Machine-learning estimates, not calculations

Calculations on a Hf–Hf defect pair (Hf_Ga–Hf_Ga) in beta-Ga2O3 in C2/m, no. 12 with ML-HSE06 yield a binding energy (positive if they attract) (Hf_Ga(+1) + Hf_Ga(+1) → Hf_Ga–Hf_Ga(+2)) of -0.32 eV.
Calculations on a Bi–Al defect pair (Bi_Si–Al_Si) in c-Si with estimated HSE06 yield a binding energy (positive if they attract) (Al_Si(-1) + Bi_Si(+1) → Al_Si–Bi_Si(0)) of 0.67 eV.
Calculations on Sn on Mo's site next to interstitial Co in 2H-MoS2 in P63/mmc with ML-HSE06 yield a binding energy (positive if they attract) (Fermi level at mid-gap) of 1.04 eV.
With ML-HSE06, we obtain for Be on Hf's site next to Zr on Hf's site in HfO2 in Pca21 a binding energy (positive if they attract) (Be_Hf(-2) + Zr_Hf(0) → Be_Hf–Zr_Hf(-2)) of 0.12 eV.
Calculations on Ag on C's site next to interstitial Na in C in Fd-3m with estimated HSE06 yield a binding energy (positive if they attract) (Ag_C(-1) + Na_i(+1) → Ag_C–Na_i(0)) of 3.07 eV.
Calculations on a Ta–Sr defect pair (Ta_Ga–Sr_Ga) in α-GaN with ML-estimated HSE06 yield a binding energy (positive if they attract) (between neutral defects) of 3.03 eV.
With surrogate HSE06, we obtain for a Sr–As defect pair (Sr_Al–As_N) in w-AlN a binding energy (positive if they attract) (Fermi level at mid-gap) of -0.14 eV.
With surrogate HSE06, we obtain for N on P's site next to Y on In's site in zinc-blende InP in F-43m a binding energy (positive if they attract) (N_P(0) + Y_In(0) → N_P–Y_In(0)) of 0.39 eV.
Calculations on a S–F defect pair (S_N–F_N) in sinoite (Si2N2O) with ML-estimated HSE06 yield a binding energy (positive if they attract) (F_N(+2) + S_N(+1) → F_N–S_N(+3)) of -1.07 eV.
With estimated HSE06, we obtain for an O–B defect pair (O_i–B_Al) in θ-Al2O3 a binding energy (positive if they attract) (between neutral defects) of 0.78 eV.
With ML-HSE06, we obtain for a Sn–Mg defect pair (Sn_Ti–Mg_Ti) in antiferrodistortive TiSrO3 a binding energy (positive if they attract) (Mg_Ti(-2) + Sn_Ti(0) → Mg_Ti–Sn_Ti(-2)) of -0.11 eV.
With estimated HSE06, we obtain for O on Ge's site next to Zn on Ge's site in rutile GeO2 in P42/mnm a binding energy (positive if they attract) (between neutral defects) of 2.65 eV.
With surrogate HSE06, we obtain for a vacancy–Se defect pair (V_W–Se_S) in tungstenite (WS2) in P63/mmc, no. 194 a binding energy (positive if they attract) (Se_S(0) + v_W(-1) → Se_S–v_W(-1)) of 0.19 eV.
Calculations on a Sc–Cl defect pair (Sc_Ga–Cl_P) in 3C-GaP with ML-predicted HSE06 yield a binding energy (positive if they attract) (between neutral defects) of 0.49 eV.
Calculations on a vacancy–Cd defect pair (V_Si–Cd_Zr) in zircon (ZrSiO4) with ML-predicted HSE06 yield a binding energy (positive if they attract) (Fermi level at mid-gap) of -1.08 eV.
With ML-estimated HSE06, we obtain for a H–Lu defect pair (H_i–Lu_Si) in low quartz (SiO2) a binding energy (positive if they attract) (Lu_Si(-1) + H_i(+1) → Lu_Si–H_i(0)) of 2.16 eV.
Calculations on B on La's site next to interstitial O in hexagonal La2O3 in P-3m1 with ML-HSE06 yield a binding energy (positive if they attract) (B_La(-2) + O_i(-2) → B_La–O_i(-4)) of 0.33 eV.
Calculations on a vacancy–S defect pair (V_O–S_O) in MgO in Fm-3m, no. 225 with ML-HSE06 yield a binding energy (positive if they attract) (S_O(0) + v_O(+1) → S_O–v_O(+1)) of 0.32 eV.
Calculations on interstitial Li next to interstitial Mn in wurtzite ZnO in P63mc with ML-estimated HSE06 yield a binding energy (positive if they attract) (Li_i(+1) + Mn_i(+3) → Li_i–Mn_i(+4)) of -1.13 eV.
Calculations on As on Ga's site next to Be on Ga's site in zinc-blende GaAs in F-43m with estimated HSE06 yield a binding energy (positive if they attract) (As_Ga(+2) + Be_Ga(-1) → As_Ga–Be_Ga(+1)) of 0.52 eV.
Calculations on vanadium at an interstitial site complexed with vanadium at an interstitial site in β-Si3N4 with estimated HSE06 yield a binding energy (positive if they attract) (vanadium_i(+2) + vanadium_i(+2) → vanadium_i–vanadium_i(+4)) of -1.48 eV.
Calculations on a Fe–F defect pair (Fe_i–F_N) in h-BN in P63/mmc, no. 194 with ML-estimated HSE06 yield a binding energy (positive if they attract) (Fermi level at the conduction band's bottom) of 2.95 eV.
Calculations on a Sn–Cu defect pair (Sn_Ge–Cu_Ge) in diamond-cubic Ge in Fd-3m, no. 227 with ML-estimated HSE06 yield a binding energy (positive if they attract) (between neutral defects) of 0.21 eV.
Calculations on vanadium at an interstitial site complexed with a substitutional Sr impurity at the Ga site in ZnGaInO4 in P2/m, no. 10 (compositionally ordered alloy) with surrogate HSE06 yield a binding energy (positive if they attract) (Sr_Ga(-1) + vanadium_i(+1) → Sr_Ga–vanadium_i(0)) of 0.69 eV.